Compound & Space group & Functional & Width of the hyperbolic frequency range [eV] \\
\hline
Ru2ZrSn & P4/mmm & ML-r2SCAN & 0.000 \\
ordered NbNiGe0.5Si0.5 & P4mm & ML-r2SCAN & 0.000 \\
Ir2Al2Si & P-3m1 & ML-r2SCAN & 0.000 \\
Sr2Ag3Sn3HgPd & Cm & ML-r2SCAN & 0.000 \\
Sr6Ga9FePt5 & R3m & ML-r2SCAN & 0.000 \\
Ti4WPt5 & Cm & ML-r2SCAN & 0.000 \\
Rh2Ga & C2/m & ML-r2SCAN & 0.000 \\
Ga8CO3N3 & R-3m & ML-r2SCAN & 0.364 \\
Zr2Al5 & P4/mbm & ML-r2SCAN & 0.000 \\
Ti6HfSe2 & P-62m & ML-r2SCAN & 0.000 \\
MgTiHg4Zn2 & P4/mmm & ML-r2SCAN & 0.000 \\
LiCeB12 & Cmc21 & ML-r2SCAN & 0.000 \\
Ga2Rh3Ge & Cmmm & ML-r2SCAN & 0.000 \\
Cu5ZnAl2 & Pbam & ML-r2SCAN & 0.000 \\
AsPt3AuN3 & P212121 & ML-r2SCAN & 0.093 \\
FeCo5In2N2 & I4/mmm & ML-r2SCAN & 0.000 \\
ordered Ba0.5Sr1.5Ni4Ge3As & P4mm & ML-r2SCAN & 0.000 \\
SnTa2Si6 & Immm & ML-r2SCAN & 0.000 \\
Hf2MnCo6 & Fmmm & ML-r2SCAN & 0.000 \\
La3Co4Zn7 & P3m1 & ML-r2SCAN & 0.000 \\
AuSc4TeBi2 & P2/m & ML-r2SCAN & 0.000 \\
CrTa2Pt & P21/c & ML-r2SCAN & 0.000 \\
W3Te2S4 & P3m1 & ML-r2SCAN+rVV10 & 0.000 \\
BaSrCaYZn8 & Immm & ML-r2SCAN & 0.000 \\
CaAgCo4 & P4/mmm & ML-r2SCAN+rVV10 & 0.000 \\
Cu2MgGa & P4/mmm & ML-r2SCAN & 0.000 \\
BaPd8Si4 & I4/m & ML-r2SCAN & 0.000 \\
Ca2Ga5Sn & Pbam & ML-r2SCAN & 0.000 \\
SrCoIrB2 & I-4m2 & ML-r2SCAN & 0.000 \\
HfRuIn2 & P4/mmm & ML-r2SCAN & 0.000 \\
NdNi2As2 & I4/mmm & ML-r2SCAN & 0.000 \\
Pt5Cu4 & I4/mmm & ML-r2SCAN & 0.000 \\